In0.25Al0.75As–In0.9375Al0.0625P heterointerface on GaP(110)
functional: ML-HSE06 + SOC
remark: this method failed a lab check
valence band lineup (In0.25Al0.75As measured from In0.9375Al0.0625P): 0.1 eV

Zn0.3125Mg0.6875Te0.875Se0.125/GaAs0.375Sb0.625 on ZnSe0.5Te0.5(110)
functional: ML-HSE06 + SOC
remark: this method failed a lab check
valence band lineup (Zn0.3125Mg0.6875Te0.875Se0.125 measured from GaAs0.375Sb0.625): -1.0 eV